{"formula": "BeMnSi", "sg": "P4/nmm", "case": "(100) surface plane", "xc": "ML-r²SCAN", "surface energy [J m⁻²]": 1.62}